* Hf9Sc2PdN9 (Amm2, No. 38): ML-r²SCAN highest plasma frequency 4.09 eV
* In2SbSe (P4/mmm, No. 123), neutral V_Se: ML-r²SCAN+rVV10 change of the net moment by a vacancy 0.001 μB
* Ti2O(TaO4)2 (P21/c, No. 14): ML-r²SCAN shifted to the HSE06 gap Abbe number 22.6
* Os(0001)/rhenium diboride-type ReB2(10−10) interface: ML-r²SCAN+rVV10 (remark: this method failed a lab check) contact angle 62 degrees
* TbYS3 (Pna21, No. 33): ML-r²SCAN electronic polarisability 17.6 Å³ per formula unit
* Cs3K7BaSb4 (R3m, No. 160): ML-r²SCAN widest phonon gap 0 cm-1
* Mn3Al2Si3O12 (Ia-3d, No. 230), calculated at 300 K: ML-r²SCAN+U isochoric heat capacity 2.85 MJ/(m³ K)
* Sr4CaTi3O12 (Im-3m, No. 229): ML-r²SCAN bulk over shear modulus 1.83